# Learned estimates of DFT results for known or invented materials

When NbRhIr2 (Ama2) is calculated with ML-r²SCAN, the elastic tensor component C13 is 189 GPa. When CaRuAu (Imm2) is calculated with ML-r²SCAN, the elastic tensor component C13 is 75 GPa. We ran ML-r²SCAN on In(NH3)F3 (R3c) and found that its elastic tensor component C13 is 40 GPa. When C10H6F6CoN2 (P-4b2) is calculated with ML-r2SCAN+rVV10, the elastic tensor component C13 is 16 GPa. We ran ML-r²SCAN on Sc7Se (Cmcm) and found that its elastic tensor component C13 is 40 GPa. We ran ML-r²SCAN on Lu5Co6Ni5 (Imm2) and found that its elastic tensor component C13 is 97 GPa. When YMg3Bi3 (R-3) is calculated with ML-r2SCAN+rVV10, the elastic tensor component C13 is 22 GPa. We ran ML-PBEsol+U on Na2MnSi2O7 (P-42_1m) and found that its elastic tensor component C13 is 39 GPa. We ran ML-r2SCAN+rVV10 on CsTbTe2 (P6_3/mmc) and found that its elastic tensor component C13 is 19 GPa. We ran ML-r2SCAN+rVV10 on MnNbSe4 (P-1) and found that its elastic tensor component C13 is 20 GPa. When Ru2O5 (C2/c) is calculated with ML-r²SCAN, the elastic tensor component C13 is 119 GPa. We ran ML-r²SCAN on CeZrCu2 (P4/mmm) and found that its elastic tensor component C13 is 67 GPa. We ran ML-r²SCAN on Pd7RuAs2 (I4/mmm) and found that its elastic tensor component C13 is 138 GPa. We ran ML-r²SCAN on Mn12VB2Pd (I4mm) and found that its elastic tensor component C13 is 63 GPa. We ran ML-r²SCAN on Mg7Al2In3Si2 (Cmmm) and found that its elastic tensor component C13 is 36 GPa. When Gd3BiO3 (C2/m) is calculated with ML-r²SCAN, the elastic tensor component C13 is 63 GPa. We ran ML-r2SCAN+rVV10 on Ba6Ag2Sn (Fmmm) and found that its elastic tensor component C13 is 11 GPa. When Fe3Au2Te (Cmmm) is calculated with ML-r²SCAN, the elastic tensor component C13 is 69 GPa. We ran ML-r²SCAN on NbZn6Al (P4/mmm) and found that its elastic tensor component C13 is 87 GPa. We ran ML-r²SCAN on Pd6AsIn2 (P-62m) and found that its elastic tensor component C13 is 127 GPa. When Sc2GaAu (R-3m) is calculated with ML-r²SCAN, the elastic tensor component C13 is 59 GPa. When ZrCu6Pt6 (Imm2) is calculated with ML-r²SCAN, the elastic tensor component C13 is 154 GPa. We ran ML-r²SCAN on BaSr2Al5 (P63/mmc) and found that its elastic tensor component C13 is 21 GPa. We ran ML-r²SCAN on Mg15Sc2Zn7InRh11 (Cmcm) and found that its elastic tensor component C13 is 68 GPa. When Dy2Ta3GeB6I4 (Pmmm) is calculated with ML-r²SCAN, the elastic tensor component C13 is 16 GPa. We ran ML-r²SCAN on Sc5Pd6Mg (Immm) and found that its elastic tensor component C13 is 90 GPa. We ran ML-r²SCAN on Hf2TaGe2 (P4/mbm) and found that its elastic tensor component C13 is 109 GPa. When LuPtY (P-62m) is calculated with ML-r²SCAN, the elastic tensor component C13 is 73 GPa. We ran ML-r²SCAN on Cu3HgAs2S4 (P-1) and found that its elastic tensor component C13 is 36 GPa. We ran ML-r²SCAN on MnZn6CoPd4 (P-3m1) and found that its elastic tensor component C13 is 83 GPa. When Ca2RhAu (P21/m) is calculated with ML-r²SCAN, the elastic tensor component C13 is 39 GPa. We ran ML-r²SCAN on Ba10Ca5Zr6Ti4O35 (Pc) and found that its elastic tensor component C13 is 83 GPa.